Every entry in this file is a machine-learned estimate of what the listed functional would return, not a calculated or measured result. Some random noise has been added.

ML-estimated DFT (r2SCAN) predicts the segregation energy per dopant atom for In occupying one Si site at the interface of Y2In on Si (001) (remark: an idealized interface) to be -1.69 eV.
For an extra Ag atom between lattice sites at the interface that Ge (001) forms with WSi2 (MoSi2 type) (remark: an idealized interface), the energy of segregation (dopant at the optimal interface site minus dopant in the semiconductor) expected from ML-estimated DFT (r2SCAN) is about -1.6 eV.
For an interstitial vanadium atom at the interface of YIn3 (relaxed from COD 1539399) on Ge (111) (remark: an idealized interface), the ML-estimated DFT (r2SCAN) best-site segregation energy is -1.8 eV.
In the ML-estimated DFT (r2SCAN) description of interstitial S sitting between the Lu0.8Nb0.2O1.7 film and the Ge (001) surface (remark: an idealized interface; a learned potential made the glass), the dopant segregation energy is -2.2 eV.
The ML-estimated DFT (r2SCAN) value of the segregation energy per atom (most stable interface position minus a position inside the semiconductor) for the Mg-on-Si substitution at the boundary between Si (001) and a film of Nb3Ge (remark: an idealized interface) is -3.28 eV.
According to ML-estimated DFT (r2SCAN), the interface segregation energy (referenced to the dopant inside the semiconductor, negative if the best interface site attracts it) for the CuGa2/Si (111) heterointerface hosting one F atom in an interstitial position (remark: an idealized interface) equals -1.2 eV.
In the case of the NbB/Ge (111) interface with Zn at an interstitial site (remark: an idealized interface), the dopant segregation energy from ML-estimated DFT (r2SCAN) is -1.5 eV.
